Surrogate-model predictions

- silicon (Si), substitutional Sn neighboring a K interstitial (Sn(Si)–Kᵢ): ML-estimated HSE06 association energy for neutral defects (isolated defects minus complex) 0.1 eV
- ZrSiO4 in I41/amd, Sb on Si's site next to W on Si's site: ML-estimated HSE06 association energy for (Sb(Si)-W(Si))••• formed from Sb(Si)• + W(Si)•• (isolated defects minus complex) -0.52 eV
- CaF2 in Fm-3m, Al on Ca's site next to Zn on Ca's site: surrogate HSE06 association energy for neutral defects (isolated defects minus complex) 1.09 eV
- monoclinic hafnium oxide, Be interstitial neighboring a H interstitial (Beᵢ–Hᵢ): surrogate HSE06 association energy for (Beᵢ-Hᵢ)• formed from Beᵢ•• + Hᵢ′ (isolated defects minus complex) 1.48 eV
- Si2N2O in Cmc21, Ge on Si's site next to a vacancy of Si: ML-HSE06 association energy for E_F = E_v + E_g/2 (isolated defects minus complex) 0.46 eV
- zincblende zinc sulfide in F4̄3m, C incorporated on the S sublattice neighboring an O interstitial (C(S)–Oᵢ): surrogate HSE06 association energy for neutral defects (isolated defects minus complex) 1.52 eV
- β-gallium oxide, Cl incorporated on the O sublattice neighboring a vanadium interstitial: ML-HSE06 association energy for (Cl(O)-vanadiumᵢ)• formed from Cl(O)• + vanadiumᵢ× (isolated defects minus complex) 0.04 eV
- cuprous oxide (Cu₂O) in Pn3̄m, Cl incorporated on the O sublattice neighboring In incorporated on the Cu sublattice (Cl(O)–In(Cu)): ML-HSE06 association energy for E_F = E_v + E_g/2 (isolated defects minus complex) -0.11 eV
- zinc-blende SiGe in F-43m, Mg on Si's site next to Sn on Ge's site, an ordered alloy: ML-estimated HSE06 association energy for (Mg(Si)-Sn(Ge))′′ formed from Mg(Si)′′ + Sn(Ge)× (isolated defects minus complex) -0.02 eV
- aluminum nitride (AlN), Ca incorporated on the Al sublattice neighboring a Na interstitial (Ca(Al)–Naᵢ): estimated HSE06 association energy for neutral defects (isolated defects minus complex) 5.36 eV
- alpha-alumina, Mg incorporated on the Al sublattice neighboring a F interstitial (Mg(Al)–Fᵢ): ML-HSE06 association energy for neutral defects (isolated defects minus complex) 1.11 eV
- α-quartz GeO2 in P3121, Zr on Ge's site next to a vacancy of Ge: surrogate HSE06 association energy for (Zr(Ge)-V(Ge))′′ formed from Zr(Ge)× + V(Ge)′′ (isolated defects minus complex) 1.61 eV
- α-quartz silica in P3₂21, Be incorporated on the Si sublattice neighboring an O vacancy (Be(Si)–V(O)): ML-HSE06 association energy for (Be(Si)-V(O))′ formed from Be(Si)′ + V(O)× (isolated defects minus complex) 2.86 eV
- hexagonal La2O3 in P-3m1, Na on La's site next to Ti on La's site: estimated HSE06 association energy for neutral defects (isolated defects minus complex) 3.04 eV
- C-type scandium oxide, La incorporated on the Sc sublattice neighboring an O vacancy (La(Sc)–V(O)): ML-HSE06 association energy for (La(Sc)-V(O))• formed from La(Sc)× + V(O)• (isolated defects minus complex) 0.34 eV
- magnesium oxide (MgO), S incorporated on the O sublattice neighboring a F interstitial (S(O)–Fᵢ): ML-estimated HSE06 association energy for (S(O)-Fᵢ)•• formed from S(O)• + Fᵢ• (isolated defects minus complex) 2.49 eV